Estimated by a model fitted to DFT

Crystal	Method	Remark	Work of separation W_sep [J m-2]
tetragonal Sr2Nb5O9(001) grown on cubic CoAl2O4(100)	surrogate r²SCAN+rVV10	this method failed a lab check: work of separation	2.5
Ni(111) on PbO(001) (litharge structure)	surrogate r²SCAN+rVV10	this method failed a lab check: a work of adhesion's change between two substrates	1.1
I4/mmm In(001) on P63/mmc Tl(10-11)	surrogate r²SCAN+rVV10	-	0.9
tetragonal FePt(001) grown on orthorhombic ScGe(010)	surrogate r²SCAN+rVV10	-	3.9
cementite-type Cr3C(010) grown on hexagonal Cd(0001)	surrogate r²SCAN+rVV10	-	2.9
Sr(111) bonded to N-terminated Ta2N(11−21) (ε-Fe2N structure)	surrogate r²SCAN+rVV10	this method has passed no lab check, and failed one on pairs that react	1.6
P6/mmm Li3N(11-20) on P-3m1 Mg3Nb6O11(10-10)	surrogate r²SCAN+rVV10	-	2.7
orthorhombic ThS2(011) grown on cubic AlAs(110)	surrogate r²SCAN+rVV10	-	1.1